Estimates for ideal, clean interfaces

| crystal | theory | remark | result |
|---|---|---|---|
| rhombohedral Ge4As2Te7 (0001) on orthorhombic LaGaO3 (110) | ML-predicted r2SCAN+rVV10 | - | ideal work of separation (W_sep) 0.29 J/m² |
| tetragonal Ba2ZrO4 (001) on cubic KBr (100) | ML-predicted r2SCAN+rVV10 | - | ideal work of separation (W_sep) 0.28 J/m² |
| hexagonal ZrB2 (11-20) on hexagonal InN (11-20) | ML-predicted r2SCAN+rVV10 | this method failed a lab check: work of separation | ideal work of separation (W_sep) 3.26 J/m² |
| cubic Ir (110) on hexagonal ScTe (10-13) | ML-predicted r2SCAN+rVV10 | - | ideal work of separation (W_sep) 3.93 J/m² |
| orthorhombic HfGe2 (001) on trigonal PtSe2 (0001) | ML-predicted r2SCAN+rVV10 | - | ideal work of separation (W_sep) 0.77 J/m² |
| In (101) on a N-terminated antiperovskite-structured Ti3AlN (001) substrate | ML-predicted r2SCAN+rVV10 | this method has passed no lab check, and failed one on pairs that react | separation work 1.81 J/m² |
| cubic Al (100) on cubic Gd2Ti2O7 (100) | ML-predicted r2SCAN+rVV10 | this method failed a lab check: work of separation | ideal work of separation (W_sep) 1.37 J/m² |
| Pm-3n Mo3Si(100) on Fm-3m Ni(110) | ML-predicted r2SCAN+rVV10 | - | ideal work of separation (W_sep) 4.87 J/m² |